Formula  Symmetry  Case  Theory  Remark  Result
orthorhombic BeHg₂Te₃  #36  Li_Hg, in the growth limit that most favours this defect  ML-r2SCAN+rVV10 with HSE06 band edges  further charges may be stable  formation energy with Fermi level at valence band top (charge 0) 0.5 eV
Zr8Co  I4/mmm  -  ML-DFT-r2SCAN  -  least unscreened plasma energy over polarisations 3.1 eV
trigonal Br₆KNaTe  #149  -  ML-DFT-r2SCAN  -  total infrared intensity 1268 km/mol
orthorhombic Ir₂RhSc₂SnY₃  #38  -  ML-DFT-r2SCAN  -  highest plasma frequency 3.2 eV
Ba3ScRhO6  R-3c  neutral Sc vacancy, Sc-rich  ML-DFT-r2SCAN  -  unrelaxed formation energy 12 eV
(010)-oriented monoclinic At₂BiGeMnRu surface  #14  -  ML-DFT-r2SCAN  -  tensile surface stress averaged over directions 0.1 N/m
MnIr (110) (P4/mmm)/Mo (111) (Im3̄m)  -  -  ML-r2SCAN+rVV10  -  shortest distance across 2.5 Å
triclinic AlBa₂FeN₃  #1  -  ML-DFT-r2SCAN  -  net magnetic moment 0.00 μB per atom
monoclinic PdZr₅  #8  -  ML-DFT-r2SCAN  -  Young's modulus 96 GPa
rhombohedral FIrSe  #160  -  ML-r2SCAN+rVV10  -  distance to the next valence band 1.15 eV
(0001)-oriented rhombohedral Sc₂Te₃ surface  #166  from the bulk band edges  ML-DFT-HSE06  -  electron affinity 4.7 eV
Ca8Mg2Ga  Imm2  -  ML-DFT-r2SCAN  -  states at the Fermi level 0.8 per eV per atom